Surrogate-model predictions

According to estimated r2SCAN+rVV10, Cu₃Au(100) (Pm-3m) grown on ZrB₂(11-20) (P6/mmm) has an ideal work of separation of 4.3 J/m^2.

At the estimated r2SCAN+rVV10 level, SrGa₄(101) (I4/mmm) grown on Ca₂SnO₄(010) (Pbam) (remark: this method failed a lab check: work of separation) shows an ideal work of separation of 2.04 J/m^2.

At the estimated r2SCAN+rVV10 level, WN(10-12) (P-6m2) grown on BaO(100) (Fm-3m) (remark: this method failed a lab check: work of separation) shows an ideal work of separation of 1.69 J/m^2.

According to estimated r2SCAN+rVV10, TiSe₂(0001) (P-3m1) grown on YF₃(010) (Pnma) (remark: this method failed a lab check: work of separation) has an ideal work of separation of 0.25 J/m^2.

According to estimated r2SCAN+rVV10, YOF(0001) (R-3m) grown on AlP(111)A (F-43m) has an ideal work of separation of 1.16 J/m^2.

At the estimated r2SCAN+rVV10 level, La₂O₂S(0001) (P-3m1) grown on InP(111)B (F-43m) shows an ideal work of separation of 0.86 J/m^2.

According to estimated r2SCAN+rVV10, HoHg(110) (Pm-3m) grown on Sr₃SnO(110) (Pm-3m) has an ideal work of separation of 1.29 J/m^2.

According to estimated r2SCAN+rVV10, P-3m1 TiTe2(0001) on C2/c Ba2ZnO3(001) (remark: this method failed a lab check: work of separation) has an ideal work of separation of 0.4 J/m^2.